Surrogate-model predictions

Calculations on the Lu_Zr–O_i complex in monoclinic ZrO2 (P2_1/c) with surrogate HSE06 yield an Eb (> 0 is attractive) for (Lu_Zr-O_i)⁺¹ from Lu_Zr⁻¹ + O_i⁺² of 0.78 eV. With estimated HSE06, we obtain for a pair made of a substitutional Pd impurity at the C site and a substitutional vanadium impurity at the Si site in 4H-SiC (P6_3mc) an Eb (> 0 is attractive) for (Pd_C-vanadium_Si)⁺¹ from Pd_C⁺¹ + vanadium_Si⁰ of 1.69 eV. Calculations on the Mg_Hf–O_Hf complex in monoclinic HfO2 (P2_1/c) with ML-estimated HSE06 (remark: shallow levels aren't counted) yield an E(-5/-6) - E_VBM of 4.89 eV. With surrogate HSE06, we obtain for Re on Al's site next to interstitial vanadium (V, which isn't a vacancy) in alpha-Al2O3 (R-3c) (remark: shallow levels aren't counted) an E(0/-1) - E_VBM of 6.36 eV. Calculations on the Cr_i–Ni_i complex in Si-I with estimated HSE06 yield an Eb (> 0 is attractive) for (Cr_i-Ni_i)⁺¹ from Cr_i⁺¹ + Ni_i⁰ of 0.22 eV. Calculations on the Be_Al–Se_N complex in w-AlN with surrogate HSE06 yield an Eb (> 0 is attractive) for neutral defects of 5.82 eV. Calculations on S on O's site next to Sc on Ga's site in beta-Ga2O3 (C2/m) with surrogate HSE06 yield an Eb (> 0 is attractive) for (S_O-Sc_Ga)⁺⁵ from S_O⁺⁴ + Sc_Ga⁰ + h⁺ of 0.24 eV.